Output of a DFT surrogate for real and hypothetical materials (not simulated directly).

Task: estimate the ML-r²SCAN result for the (301) facet of tetragonal strontium lanthanum scandium oxide SrLa2Sc2O7 (I4/mmm, tetragonal).
Answer: ionization potential 5.05 eV

Q: What does ML-r²SCAN+rVV10 give for the (001) facet of tetragonal indium gallium antimonide In2GaSb3 (P4_2/mnm, tetragonal)?
A: The ionization potential is 4.82 eV.

Task: estimate the ML-r²SCAN result for the (31-2) facet of monoclinic cesium tantalum oxide CsTaO3 (C2/m, monoclinic).
Answer: ionization potential 5.07 eV

Task: estimate the ML-r²SCAN result for the (110) facet of orthorhombic potassium chromium nitride K3CrN3 (Cmcm, orthorhombic).
Answer: ionization potential 2.04 eV

Q: What does ML-r²SCAN+rVV10 give for the (010) facet of monoclinic ordered SnTe0.5S0.5 (P2_1/c, monoclinic)?
A: The ionization potential is 4.60 eV.

Task: estimate the ML-r²SCAN result for the (010) facet of monoclinic Sr3Sb2(AsO4)4 (P2_1/c, monoclinic).
Answer: ionization potential 6.44 eV

Task: estimate the ML-r²SCAN result for the (112) facet of tetragonal NaLi3SiO4 (I4_1/a, tetragonal).
Answer: ionization potential 4.52 eV

Task: estimate the ML-r²SCAN+rVV10 result for the (100) facet of orthorhombic rubidium zinc lutetium arsenide RbZnLuAs2 (Pnma, orthorhombic).
Answer: ionization potential 2.77 eV

Q: What does ML-r²SCAN give for the (10-14) surface of Ba5TeS4 (R-3m)?
A: The ionization potential is 4.03 eV.

Q: What does ML-r²SCAN give for the (121) facet of tetragonal beryllium gallium aluminum telluride BeGaAlTe4 (I-4, tetragonal)?
A: The ionization potential is 5.48 eV.

Task: estimate the ML-r²SCAN result for the (110) surface of CaMnGa2O6 (C2/c).
Answer: ionization potential 6.43 eV

Q: What does ML-r²SCAN give for the (30-1) facet of monoclinic Na7YSi7O19 (C2/m, monoclinic)?
A: The ionization potential is 5.46 eV.

Task: estimate the ML-r²SCAN+rVV10 result for the (11-20) facet of hexagonal indium cesium chloride InCsCl3 (P6_3cm, hexagonal).
Answer: ionization potential 5.94 eV

Q: What does ML-r²SCAN give for the (100) facet of tetragonal silver tantalum nitride AgTaN2 (I-42d, tetragonal)?
A: The ionization potential is 4.64 eV.

Q: What does ML-r²SCAN give for the (10-2) facet of monoclinic Sc2O2Te (C2/c, monoclinic)?
A: The ionization potential is 4.83 eV.

Q: What does ML-r²SCAN give for the (130) facet of orthorhombic calcium gallium fluoride CaGaF5 (C222_1, orthorhombic)?
A: The ionization potential is 8.95 eV.

Task: estimate the ML-r²SCAN result for the (20-1) facet of monoclinic V2Pd3Se6S2 (P2_1/m, monoclinic).
Answer: ionization potential 5.57 eV

Task: estimate the ML-r²SCAN result for the (201) facet of monoclinic strontium aluminum tantalum oxide SrAlTaO5 (C2/c, monoclinic).
Answer: ionization potential 6.01 eV

Q: What does ML-r²SCAN give for the (010) surface of YGeO3 (Cc)?
A: The ionization potential is 5.63 eV.

Q: What does ML-r²SCAN give for the (100) facet of orthorhombic tin iodide SnI2 (Pbcn, orthorhombic)?
A: The ionization potential is 6.02 eV.

Q: What does ML-r²SCAN+rVV10 give for the (10-10) surface of BeS (P3221)?
A: The ionization potential is 6.67 eV.

Q: What does ML-r²SCAN give for the (102) surface of Al2PN (P-1)?
A: The ionization potential is 5.41 eV.

Task: estimate the ML-r²SCAN+rVV10 result for the (012) facet of triclinic AgLaP2S6 (P-1, triclinic).
Answer: ionization potential 6.04 eV

Q: What does ML-r²SCAN+rVV10 give for the (041) facet of orthorhombic strontium silver scandium telluride SrAgScTe3 (Cmcm, orthorhombic)?
A: The ionization potential is 4.94 eV.